Estimates, from a fitted model

Columns: ML-estimated fundamental band gap [eV]; ML-estimated volume per atom [Å³]; ML-estimated thermal conductivity [W m⁻¹ K⁻¹]
RbNiI₃ (space group P6₃/mmc): 1.48 35.2 0.66
Ba₃B₂O₆: 5.45 15.79 2.27
MoSe₁.₅₅Te₀.₄₅: 1.43 21.2 16.6
Cu₀.₅GePb₁.₇₅S₃.₆Se₀.₄: 1.50 23.7 0.52
Ba₃Tl₂Te₄: 1.87 39.6 0.80
Ba₅Eu₈Mn₄O₂₁: 2.18 14.82 2.88
Ba₄Ti₃O₁₀ (space group I4/mmm): 3.30 13.97 1.82
YbMgAlMo₂O₁₀: 3.44 13.11 2.79
Ca0.78Ba0.22S: 4.07 25.3 4.81
Ge₀.₇₂Sr₀.₂₈S: 2.03 23.3 1.14
CeAgS₂: 1.70 22.6 1.06
(NH4)2CuBr4: 2.21 14.05 1.23
Cd3SrS4: 2.58 23.7 1.84
Al0.68Ga1.32O3 (space group C2/m): 5.38 10.01 12.3
O₀.₉₃S₀.₀₇Zn (space group P6₃mc): 3.12 12.50 14.9
SiAs₃Se₂: 1.41 25.4 2.53